{"formula": "amorphous La67Si23Lu10 oxide", "xc": "ML-r2SCAN+rVV10", "remark": "a learned potential made the glass", "modulus of elasticity in tension [GPa]": 81}
{"formula": "glassy Si0.3C0.47H0.23 (ρ = 1.820 g/cm³)", "xc": "ML-r2SCAN+rVV10", "remark": "a learned potential made the glass", "modulus of elasticity in tension [GPa]": 105}
{"formula": "glassy Si0.91Ca0.09O0.16N1.17", "xc": "ML-r2SCAN+rVV10", "remark": "a learned potential made the glass", "modulus of elasticity in tension [GPa]": 213}
{"formula": "melt-quenched amorphous Fe66B27Sr7", "xc": "ML-r²SCAN", "remark": "a learned potential made the glass; the modulus is about 15% above a fully relaxed glass's", "modulus of elasticity in tension [GPa]": 135}
{"formula": "glassy La2O3/ZrO2-doped SiO2 (11.7 mol% La2O3 and 6.7 mol% ZrO2)", "xc": "ML-r2SCAN+rVV10", "remark": "a learned potential made the glass", "modulus of elasticity in tension [GPa]": 68}
{"formula": "glassy Se41Ge36Ga12Te11", "xc": "ML-r2SCAN+rVV10", "remark": "a learned potential made the glass", "modulus of elasticity in tension [GPa]": 31.2}
{"formula": "glassy SiO2-SrO (26 mol% SrO, balance SiO2)", "xc": "ML-r2SCAN+rVV10", "remark": "a learned potential made the glass", "modulus of elasticity in tension [GPa]": 62}
{"formula": "amorphous Zn75Ag25 oxide", "xc": "ML-r2SCAN+rVV10", "remark": "a learned potential made the glass", "modulus of elasticity in tension [GPa]": 76}
{"formula": "glassy SnO2-ZnO-GeO2 (32 mol% ZnO and 18 mol% GeO2, balance SnO2)", "xc": "ML-r2SCAN+rVV10", "remark": "a learned potential made the glass", "modulus of elasticity in tension [GPa]": 109}
{"formula": "melt-quenched amorphous Fe77P18Si5", "xc": "ML-r²SCAN", "remark": "a learned potential made the glass; the modulus is about 15% above a fully relaxed glass's", "modulus of elasticity in tension [GPa]": 151}
{"formula": "glassy S47Te36As10P7", "xc": "ML-r2SCAN+rVV10", "remark": "a learned potential made the glass", "modulus of elasticity in tension [GPa]": 16.3}
{"formula": "amorphous Zr78Se22 oxide", "xc": "ML-r2SCAN+rVV10", "remark": "a learned potential made the glass", "modulus of elasticity in tension [GPa]": 109}
{"formula": "glassy Si0.52Nb0.48O1.63N0.41", "xc": "ML-r2SCAN+rVV10", "remark": "a learned potential made the glass", "modulus of elasticity in tension [GPa]": 86}
{"formula": "amorphous Fe62Ta26La12", "xc": "ML-r²SCAN", "remark": "a learned potential made the glass; the modulus is about 15% above a fully relaxed glass's", "modulus of elasticity in tension [GPa]": 91}
{"formula": "glassy B44Mo27N16H13 (ρ = 3.049 g/cm³)", "xc": "ML-r2SCAN+rVV10", "remark": "a learned potential made the glass", "modulus of elasticity in tension [GPa]": 469}
{"formula": "glassy TiO2-ZrO2-Y2O3 (37.9 mol% ZrO2 and 2.6 mol% Y2O3, balance TiO2)", "xc": "ML-r2SCAN+rVV10", "remark": "a learned potential made the glass", "modulus of elasticity in tension [GPa]": 130}